Estimates, from a fitted model

For each compound: ML-estimated heat of formation [eV atom⁻¹]; ML-estimated highest optical phonon frequency [cm-1]
gallium fluoride GaF2, -2.61 600
rhombohedral nickel(II) hydride (NiH2) (R-3m), 0.01 1195
ordered Mg1.5Zn1.5Sb2, -0.33 226
H14MgO11Se, -1.18 3303
AlTe5, -0.24 306
CsZnBr3, -1.60 230
cesium rubidium tin iodide Cs0.44Rb0.56SnI3, -0.99 109
orthorhombic Cl2GeH4V2 (Pnma), -0.59 1730
Cs2ReH9 (P-62m), -0.24 1979
K3AgSe2, -1.09 207
yttrium sesquiselenide (Y2Se3), -2.14 224
orthorhombic sodium chromium telluride Na2CrTe4 (Cmcm), -0.53 274
Ni5O10P2, -1.87 1037
rhombohedral cobalt chromium sulfide CoCrS3 (R-3c), -0.70 387
ZrPt2, -1.02 186
sodium molybdenum nitride Na3MoN3, -0.47 930